# Output of a DFT surrogate for known or invented materials (not simulated directly)

1. SiMoO(CrO4)Br in P4/nmm: ML-r2SCAN+U estimated band gap 2.09 eV
2. Al₅H₁₂C₅N₂ in C2, #5: ML-r2SCAN and r2SCAN+rVV10 static dielectric constant κ 4.67
3. In₀.₈Mg₀.₂O₁.₄ in contact with Ge: ML-r2SCAN with hybrid band edges (remark: a learned potential made the glass; this method failed a lab check) conduction band offset (In₀.₈Mg₀.₂O₁.₄ relative to Ge) -0.50 eV
4. Sc₅Al₂Bi in I4/mcm, #140: ML-r2SCAN E_f -0.49 eV atom⁻¹
5. CaLaMg₂Sn₂ in P3̄m1, #164: ML-r2SCAN modulus of elasticity in shear 32.4 GPa
6. Sr3In2FeO9 in P-3m1: ML-HSE06 estimated band gap 0.00 eV
7. Cd₃Se₂S in Cc, #9, S vacancy, in the growth that favours it most: ML-r2SCAN with HSE06 band edges (remark: further charges may be stable) formation energy for E_F in the middle of the band gap 1.16 eV
8. MgAl₁₂B₄Sb₁₂ in P6̄2m, #189: ML-r2SCAN E_f -0.05 eV atom⁻¹
9. CaMoO₄ (102̄) surface in P2₁/c, #14: ML-r2SCAN ionization energy 7.76 eV
10. AgGaCr4S8 in F-43m: ML-r2SCAN average electron effective mass 0.35 mₑ
11. YbMnSi₂O₇ in C2, #5, at 300 K: ML-r2SCAN+U lattice thermal conductivity without isotope scattering 3.7 W/m-K
12. Ba₄YCuW₂O₁₂ in R3̄m, #166: ML-HSE06 estimated band gap 1.99 eV
13. glassy SiGeHfOx (Si:Ge:Hf = 54:33:13): ML-r2SCAN+rVV10 (remark: a learned potential made the glass) modulus of elasticity 61 GPa
14. glassy Zr₀.₇₅Ta₀.₁₈Nb₀.₀₇Ox: ML-r2SCAN with HSE06's shift (remark: a learned potential made the glass; this method failed a lab check) estimated Tauc-plot optical bandgap 4.66 eV
15. Cs₄Cu₃AuTe₁₄S₂ in P1, #1: ML-DD-r2SCANH with spin-orbit coupling estimated band gap 1.04 eV
16. Si₀.₄₃₇₅Ge₀.₄₃₇₅Sn₀.₁₂₅–Ge heterointerface, coherently strained to (001)-oriented Si₀.₂₅Au₀.₇₅: ML-HSE06 with spin–orbit coupling (remark: this method failed a lab check) ΔE_c (Ge relative to Si₀.₄₃₇₅Ge₀.₄₃₇₅Sn₀.₁₂₅) 0.01 eV